The following values are all machine-learning estimates of the named functional's results, rather than calculations or measurements. Some random noise has been added.

ML-predicted HSE06 | a nearest-neighbor Mn_i–Hf_i pair in zinc-blende SiGe (F-43m, ordered mixed crystal) | E_bind (neutral pair from neutral constituents, positive = bound) | about 1.3 eV
In the case of Y(Ge)–Au(Ge) in zincblende Si0.5Ge0.5 (F-43m, No. 216, ordered alloy structure), the complex binding energy (neutral pair from neutral constituents, energy released on pairing) from ML-predicted HSE06 is about 1.0 eV.
For the total binding energy (energy released on assembling the neutral cluster from isolated neutral defects) for a single B2Mg2V defect in diamond cubic Si (Fd-3m), the ML-predicted HSE06 value is 4.07 eV.
Using ML-predicted HSE06, we find that the vacancy-dopant cluster binding energy (amount by which the neutral cluster lies below all its isolated neutral parts) for a vacancy with one P and three S on neighbouring lattice sites in diamond cubic Si (Fd-3m) is about 10.2 eV.
The ML-predicted HSE06 number for the pair binding energy for neutral pair from neutral constituents (positive = bound) of a substitutional Mg impurity at the Ge site next to a substitutional O impurity at the Si site (Mg_Ge–O_Si) in zinc-blende SiGe (F4̄3m, no. 216, modeled as an ordered alloy) is 3.3 eV.
For the binding energy E$_b$ (neutral pair from neutral constituents, positive means attraction) for the N$_\text{Ge}$–Na$_\text{Si}$ center in zinc-blende Si$_{0.5}$Ge$_{0.5}$ (an ordered alloy), the ML-predicted HSE06 value is 3.0 eV.
Density functional theory with ML-predicted HSE06 puts the binding energy (positive if they attract) (between neutral defects) for the N_i-Fe_i associate in zinc-blende Si0.5Ge0.5 (ordered alloy structure) at 1.7 eV.
For the binding energy (positive if they attract) (between neutral defects) of the Li_{Si}–Cuᵢ pair in diamond cubic silicon (Fd3̄m, cubic), ML-predicted HSE06 yields 3.43 eV.
Within ML-predicted HSE06, the binding energy (positive if they attract) (between neutral defects) for a vacancy of Si next to Sc on Si's site in zinc-blende SiGe (F-43m, an ordered alloy) comes to 2.4 eV.
Going by ML-predicted HSE06, the pair binding energy (neutral pair from neutral constituents, energy cost of separating the pair) for the O interstitial complexed with the Ni interstitial in diamond cubic Si should be about 0.66 eV.
According to ML-predicted HSE06, the full dissociation energy (cost of separating the cluster into a vacancy and individual dopants, all neutral) for the vacancy-dopant cluster Sb3BeV in Si-I equals 6.6 eV.
The total association energy (energy released when the vacancy and all dopants come together, all species neutral) that ML-predicted HSE06 assigns to the AsGaV complex in diamond-cubic Ge (Fd-3m) is 2.3 eV.
Using ML-predicted HSE06, we find that the cluster binding energy (isolated neutral vacancy and dopants minus the neutral cluster) for a vacancy with two C and two In on neighbouring lattice sites in diamond-cubic germanium (Fd-3m) is 2.3 eV.
We consider a nearest-neighbor Zn$_{\mathrm{Ge}}$–Pt$_{\mathrm{i}}$ pair in α-Ge, for which the ML-predicted HSE06 binding energy (positive if they attract) (between neutral defects) is about 1.5 eV.
Going by ML-predicted HSE06, the pairing energy (positive means attraction) for neutral pair from neutral constituents for the In–Pt complex (In(Si)–Pt(i)) in zinc-blende Si0.5Ge0.5 (F-43m, long-range-ordered alloy) should be about 1.5 eV.
In this work, the association energy for neutral pair from neutral constituents (positive = bound) for interstitial Li next to interstitial S in diamond-cubic Ge (Fd-3m) at the ML-predicted HSE06 level is 0.7 eV.
